Surrogate-model predictions

Calculations on the nearest-neighbour pair of one Lu atom in place of a host Hf atom and substitutional Lu on the Hf site in ferroelectric orthorhombic HfO2 with ML-predicted HSE06 yield a binding energy in the neutral charge state of 0.73 eV. Calculations on a nearest-neighbor pair of phosphorus on the boron site and carbon at a boron site in h-BN (space group P63/mmc) with surrogate HSE06 yield a pair binding energy at total charge 0 of 0.52 eV. Calculations on boron on the zirconium site next to antimony replacing a zirconium atom in baddeleyite (ZrO2) with ML-predicted HSE06 yield a binding energy (positive if they attract) (Fermi level at the host's own trapped hole's level) of 0.01 eV. With surrogate HSE06, we obtain for Be substituting for Ga next to Y substituting for Ga in cubic GaAs a binding energy (positive if they attract) (Be_Ga(-1) + Y_Ga(0) → Be_Ga–Y_Ga(-1)) of 0.13 eV. Calculations on a vacancy of Hf next to interstitial Li in HfZrO4 (space group Pc) (an ordered alloy) with ML-HSE06 yield a binding energy (positive if they attract) (v_Hf(-4) + Li_i(+1) → v_Hf–Li_i(-3)) of 2.79 eV. With ML-estimated HSE06, we obtain for the Sn_Ge-Ge_i complex in diamond-cubic Ge (space group Fd-3m) an energy gain upon Sn_Ge(0) + Ge_i(0) → Sn_Ge–Ge_i(0) of 0.07 eV. With ML-predicted HSE06, we obtain for a complex of N in place of one C atom and interstitial Co in 4H-SiC (space group P63mc) a binding energy (Fermi level at the valence band's top) of -1.14 eV. Calculations on the Cd_Ga-Na_i complex in wurtzite GaN with ML-predicted HSE06 yield a binding energy (positive if they attract) (Cd_Ga(-1) + Na_i(+1) → Cd_Ga–Na_i(0)) of 0.63 eV. With ML-HSE06, we obtain for an extra F atom between lattice sites directly beside a single C atom replacing Sc in cubic Sc2O3 a binding energy (positive if they attract) (C_Sc(-3) + F_i(-1) → C_Sc–F_i(-4)) of -0.04 eV. With ML-estimated HSE06, we obtain for the B_Mo-Fe_i pair in 2H-MoS2 a binding energy (positive if they attract) (B_Mo(-2) + Fe_i(+1) → B_Mo–Fe_i(-1)) of 2.45 eV. With estimated HSE06, we obtain for interstitial sodium paired with an extra, interstitial nickel atom in zinc-blende SiGe (an ordered alloy) a charge-neutral pair binding energy of 0.12 eV. Calculations on the Ga-on-Sn substitution immediately neighbouring the C_i defect in α-SnO with ML-HSE06 yield a Fermi-level-dependent binding energy at the valence band's top of 0.83 eV. With ML-predicted HSE06, we obtain for a single Cd atom replacing Al and the La_Al substitutional defect on neighbouring sites in wurtzite AlN (space group P63mc) a pair binding energy at total charge +2 of 0.14 eV. Calculations on a vacancy on the As sublattice and Na at an interstitial site side by side in In0.5Ga0.5As, with In and Ga in alternate (001) planes (the real alloy is mostly random) with surrogate HSE06 yield a binding energy (Fermi level at mid-gap) of 0.04 eV. Calculations on As on the Ga site next to interstitial Fe in β-Ga2O3 with ML-predicted HSE06 yield a binding energy in the neutral charge state of 0.32 eV. Calculations on the Se_O substitutional defect next to a vacancy on the O sublattice in theta-Al2O3 with ML-predicted HSE06 yield a binding energy of the complex formed via Se_O(0) + v_O(+2) → Se_O–v_O(+2) of 0.86 eV. With ML-estimated HSE06, we obtain for a complex of Ca in place of one Si atom and F on the O site in zircon, ZrSiO4 a binding energy of the complex formed via Ca_Si(+1) + F_O(+1) → Ca_Si–F_O(+2) of 0.99 eV. Calculations on a complex of P replacing a La atom and a La vacancy in hexagonal La2O3 with ML-HSE06 yield a binding energy (attraction positive) for P_La(+2) + v_La(0) → P_La–v_La(+2) of 0.69 eV. Calculations on S at a site normally held by Te immediately neighbouring La substituting for Cd in zinc-blende CdTe (space group F-43m) with ML-estimated HSE06 yield a binding energy (positive if they attract) (Fermi level at mid-gap) of 0.23 eV. Calculations on Li on La's site next to interstitial Co in rhombohedral perovskite LaAlO3 with ML-HSE06 yield an energy gain upon Li_La(-2) + Co_i(+1) → Li_La–Co_i(-1) of 1.34 eV. Calculations on the first-neighbour pair formed by Mn substituting for W and substitutional Zn on the W site in bulk 2H-WS2 with ML-estimated HSE06 yield a pair binding energy for a Fermi level at mid-gap of 0.76 eV. Calculations on a nearest-neighbor pair of a Co atom at an interstitial site and interstitial Cl in silicon with ML-estimated HSE06 yield an energy gain upon Cl_i(0) + Co_i(+1) → Cl_i–Co_i(+1) of 0.5 eV. Calculations on interstitial Mn beside Mg replacing a Si atom in hafnon, HfSiO4 with ML-predicted HSE06 yield a binding energy of the complex formed via Mg_Si(-2) + Mn_i(+3) → Mg_Si–Mn_i(+1) of 3.45 eV. Calculations on Ta at a site normally held by Zn paired with the Ga_Zn substitutional defect at nearest-neighbour distance in wurtzite ZnO with ML-predicted HSE06 yield a binding energy (positive if they attract) (Ga_Zn(+1) + Ta_Zn(+2) → Ga_Zn–Ta_Zn(+3)) of -0.88 eV. With ML-predicted HSE06, we obtain for S on C's site next to interstitial Be in cubic diamond (C) a binding energy for all-neutral constituents of 1.63 eV. Calculations on the Zn_Cu-V_Cu pair in Cu2O (space group Pn-3m) with surrogate HSE06 yield a binding energy for all-neutral constituents of 2.36 eV.